A fitted model's guesses for known or invented materials (not first-principles results)

Calculations on an amorphous Ti0.6Sr0.4O0.97N0.42/4H-SiC gate stack with ML-r2SCAN with hybrid band edges (remark: a learned potential made the glass; this method failed a lab check) yield an electron barrier height of -0.15 eV.
Calculations on Fm-3m BaF2(110) on Fm-3m Th(110) with ML-r2SCAN+rVV10 (remark: this method failed a lab check) yield a work of separation of 0.93 J m-2.
Calculations on the Bi7Zn8(010) surface (Cmmm) with ML-r2SCAN+rVV10 yield an E_surf of 0.41 J m-2.
Calculations on FrAcCl6 (P1) with ML-r2SCAN and r2SCAN+rVV10 yield a static k value of 6.9.
With ML-BEEF-vdW, on RPBE's structures, we obtain for the Pd2CuO4(010) surface (Pmmn) an E_ads(O) from BEEF-vdW of 2.76 eV.
Calculations on BaB2C14 (Cmm2) with ML-r2SCAN, quasi-harmonic to first order yield a mean linear thermal expansion coefficient at 300 K from r2SCAN of 2.4 ×10⁻⁶ K⁻¹.
With ML-DFT-r2SCAN, we obtain for paired Au-on-Pd and Pd-on-Au antisites in AuPdLu2 (P4/mmm) (charge: 0) an energy cost of swapping two nearby atoms of 0.19 eV.
Calculations on NaCu2VSe4 (P-42m) with ML-r2SCAN+rVV10 yield a Tr(κ_L)/3 of the isotopically pure material at 300 K (BTE, r2SCAN functional) of 2.10 W/(m K).